None of the values below was calculated or measured; each is a machine-learned estimate of what the named method would yield. Some random noise has been added.

The table lists the ML-estimated r2SCAN work of adhesion (energy per area to part the interface into relaxed surfaces, leaving the impurity where the energy is lower) for a layer of W(110) on a substrate of baddeleyite-type HfO2(001) with 0.64 ML of Cl sandwiched between them (remark: not checked against measurements) as 0.3 J/m2.
The work of separation after relaxation that ML-estimated r2SCAN assigns to an overlayer of Sb(0001) on ζ-Fe2N-type W2C(111) with an amount of B equivalent to 1.00 ML at the buried interface (remark: not checked against measurements) is 0.31 J/m².
Note on the interface between Sn(100) and V-ended SrVO3(001) (cubic perovskite structure) containing S impurities at 6.9e14 cm⁻² (remark: this method has passed no lab check, and failed one on pairs that react): relaxed work of separation (cost per unit area of detaching the film, with the impurity on the more favourable face) with ML-estimated r2SCAN+rVV10 is 0.9 J/m2.
Here the relaxed film-substrate work of separation for the interface between Sn(100) and fluorite-type CeO2(111) containing Cr at a coverage of 1/3 ML (remark: not checked against measurements) is given by ML-estimated r2SCAN as 1.0 J/m².
